Machine-learning estimates, not calculations

compound  method  remark  work per unit area to separate the interface into two free surfaces [J m-2]
Fd-3m LaNi2(100) on Fm-3m LaBi(100)  estimated r2SCAN+rVV10  -  1.48
Ba2BiSbO6(01-12) on a MgSiAs2(101) substrate  estimated r2SCAN+rVV10  -  1.46
Pbcn FeAl3Si2(001) on F-43m ScNiSb(100)  estimated r2SCAN+rVV10  this method failed a lab check: work of separation  2.6
Im-3m Fe(110) on I41/amd Sn(110)  estimated r2SCAN+rVV10  -  2.63
Be(0001) on a Ti3AlN(111) substrate  estimated r2SCAN+rVV10  -  3.79
δ-NbN(100) on a Re(10-10) substrate  estimated r2SCAN+rVV10  -  3.42
NbRh3(111) on an InPS4(100) substrate  estimated r2SCAN+rVV10  this method failed a lab check: work of separation  1.96
Cu15Si4(110) on a NiAl(110) substrate  estimated r2SCAN+rVV10  -  3.12
R-3m MoB2(10-14) on P63/mmc Co(10-11)  estimated r2SCAN+rVV10  -  4.45
Ti5Te4(100) on a BaPd(111) substrate  estimated r2SCAN+rVV10  -  0.84
Ba2Nb5O9(001) on a Ni3S2(10-11) substrate  estimated r2SCAN+rVV10  -  1.66
Fm-3m Al(100) on Pm-3m ZrIr3(111)  estimated r2SCAN+rVV10  -  4.54